# Machine-learning estimates for possibly hypothetical materials

| crystal | symmetry | system | functional | result |
|---|---|---|---|---|
| (111) CoZrP surface | F4̄3m | - | ML-r2SCAN | E_ads(S) from r2SCAN -3.12 eV |
| Hf2C | R-3m | (001) surface | an ML model of the study of adsorption in HSE06+D4 (starting from r2SCAN's structures) | OH adsorption energy (HSE06+D4) -3.00 eV |
| (112̄1) TaLaB₄ surface | P6/mmm | - | ML-BEEF-vdW, on RPBE's structures | BEEF-vdW-computed energy of adsorption for OOH 1.69 eV |
| (100) SnWTa₁₄ surface | Cmmm | - | ML-r2SCAN | E_ads(H) from r2SCAN -1.15 eV |
| Ra3ZnOs2O9 | P-3m1 | (10-11) surface | an ML model of the study of adsorption in HSE06 (starting from r2SCAN's structures) | ΔE_ads(CO) at the HSE06 level -1.27 eV |
| (110) BiPtMg₂ surface | P4/mmm | - | an ML model of the study of adsorption in HSE06 (starting from r2SCAN's structures) | E_ads(N) from HSE06 0.78 eV |
| (112) Ag₃VTb₄Ba₄O₁₂ surface | I4̄m2 | - | ML-RPBE | RPBE adsorption energy of N 0.16 eV |
| (0001) Mo₃Pb₅O₁₂F surface | P6₃/m | - | an ML model of the study of adsorption in HSE06+D4 (starting from r2SCAN's structures) | CO adsorption energy (HSE06+D4) -0.13 eV |
| (101̄0) Al₂SrAs₂ surface | P6₃/mmc | - | an ML model of the study of adsorption in HSE06+D4 (starting from r2SCAN+rVV10's structures) | HSE06+D4 adsorption energy of oxygen -1.43 eV |
| (121) CuSrO₂ surface | Pnma | - | ML-r2SCAN | E_ads of NH₃ (r2SCAN) -1.15 eV |
| (112̄0) NbTiO₃ surface | R3̄ | - | ML-r2SCAN | E_ads of NH₃ (r2SCAN) -1.34 eV |
| Ta4ScC4 | I4/m | (001) surface | ML-r2SCAN | E_ads(O) from r2SCAN -2.19 eV |